Estimates for ideal, clean interfaces

| compound | functional | remark | work of separation [J/m²] |
|---|---|---|---|
| tetragonal Sn (100)/cubic CoGa (110) interface | estimated r2SCAN+rVV10 | - | 1.67 |
| orthorhombic Bi2SiO5 (110)/TiO2 (112) [I41/amd] interface | estimated r2SCAN+rVV10 | - | 0.56 |
| cubic RbCaF3 (110)/tetragonal LaCuOSe (100) interface | estimated r2SCAN+rVV10 | - | 0.86 |
| orthorhombic ZrGe2 (010)/cubic LaCd (100) interface | estimated r2SCAN+rVV10 | - | 3.34 |
| Fd-3m PrMg2(110) on P63/mmc Zr(0001) | estimated r2SCAN+rVV10 | - | 2.45 |
| Pnma Sr3SiO(100) on Cmcm TlI(010) | estimated r2SCAN+rVV10 | - | 0.67 |
| trigonal Sc2C (01-11)/hexagonal NiSb (10-10) interface | estimated r2SCAN+rVV10 | - | 2.16 |
| tetragonal Hf2Ge (211)/delafossite PtCoO2 (01-12) interface | estimated r2SCAN+rVV10 | - | 3.48 |
| cubic Pd3Sn (111)/hexagonal NbAu2 (10-10) interface | estimated r2SCAN+rVV10 | - | 4.11 |
| orthorhombic Hf3AlN (021)/cubic SrTl (110) interface | estimated r2SCAN+rVV10 | - | 1.98 |
| Ca (001) deposited on V-terminated SrVO3 (001) | estimated r2SCAN+rVV10 | this method has passed no lab check, and failed one on pairs that react | 2.35 |
| cubic LaMg2 (100)/orthorhombic YF3 (010) interface | estimated r2SCAN+rVV10 | this method failed a lab check: work of separation | 0.64 |